Rough figures, taken from calculations and perturbed at random.

Approximate r2SCAN+rVV10 with HSE06 band edges predicts the valence offset (film less substrate) for a film of As2Te3 (001) (C2/m) on SrNb6O16 (010) (Amm2) to be 2.41 eV.
The approximate r2SCAN+rVV10 with HSE06 band edges functional places the electron barrier for Fm-3m LaSe(100) on Pnma BeAl2O4(100) (remark: this method failed a lab check: a barrier's change between two metals on one substrate) at 3.16 eV.
The table lists the approximate PBE0 transition level above valence band (+1/0) for F_O-Y_Zr in zircon-type ZrSiO4 as about 0.64 eV.
As for C_As-Te_As in AlAs (aluminum arsenide), the lowest energy found relative to the nearest pair (charge 0, 5.68 Å apart) with approximate r2SCAN comes out at about -0.2 eV.
For Ta on Zr's site next to a vacancy of O in monoclinic ZrO2 (P21/c), the transition level above valence band (+1/0) expected from approximate HSE06 is 4.17 eV.
The transition level below conduction band (+3/+2) that approximate HSE06 assigns to N_O-V_Zn in InGaZnO4 (IGZO) (P2/m, monoclinic, ordered alloy structure) (remark: N_O–v_Zn(+3) can rearrange into a lower defect; the host may rearrange around N_O–v_Zn(+3); N_O–v_Zn(+2) can rearrange into a lower defect; the host may rearrange around N_O–v_Zn(+2); N_O–v_Zn can rearrange into a lower defect) is about 1.52 eV.
The table lists the approximate HSE06 metastable transition level below conduction band (+1/0) for Al_Ga-C_N in GaN (gallium nitride) as 3.46 eV.
The approximate r2SCAN data give the migration barrier (along [0 0 1]) for zirconium diffusing interstitially in GeO2 (germanium dioxide) (P3_121, trigonal, α-quartz, q=+2) (remark: At the highest saddle the closed shell isn't the lowest electronic state) as about 2.52 eV.
Modelling Si in Ta at 650 K with approximate r2SCAN, one finds that the free energy of segregation to grain boundaries is about -1.46 eV.
In the approximate HSE06 description of N_O-Na_i in quartz (silica) (P3_221, trigonal), the transition level above valence band (+1/0) is 3.1 eV.
Property: electron barrier from the lower sheet into the upper; system: a SnSe2/MoS2 van der Waals heterostructure; approximate r2SCAN+rVV10 with HSE06 band edges value: about -0.97 eV.
Method: approximate HSE06; property: binding energy (positive if they attract) (F_O(-1) + Ga_Hf(-1) → F_O–Ga_Hf(-2)); structure: F_O-Ga_Hf in ordered Hf0.5Zr0.5O2 (Pc, monoclinic, ordered alloy structure) (remark: the host may rearrange around F_O–Ga_Hf(-2)); value: 1.0 eV.
In this work, the binding energy (positive if they attract) (between neutral defects) for Al_Ga-Ga_i in GaN (gallium nitride) (remark: the host may rearrange around Al_Ga–Ga_i(+1)) at the approximate HSE06 level is -0.22 eV.
At the approximate LDA (Quantum ESPRESSO, on a learned potential's structure) level, the segregation energy per defect for a (10-14) grain boundary in Ru with C in hole 1 is -1.83 eV.
Method: approximate r2SCAN with HSE06 band edges; property: hole barrier; structure: the ScSn2/ZnSe (001) interface (remark: this method failed its lab check); value: 1.2 eV.
Applied to P-3m1 MgI2(01-11) on Pnma SrCaSn(001), approximate r2SCAN+rVV10 with HSE06 band edges gives the valence offset (film less substrate) as about -4.0 eV.
Next is phosphorus diffusing interstitially in GeO2 (germanium dioxide) (P4_2/mnm, tetragonal, rutile, q=+5) (remark: r2SCAN's barrier changed by +0.40 eV from the smaller supercell to the larger, so it may not be converged in the cell's size), where approximate r2SCAN puts the upper bound on the migration barrier (in all three dimensions) at about 2.84 eV.
If approximate HSE06 is used for Mn_Al or Mn_Ga at the AlN/GaN(0001) interface (2.85 x 10^14 cm^-2) (remark: a nearly equal site gives another shift), the resulting segregation energy (from the interior of AlN) is about 0.07 eV.
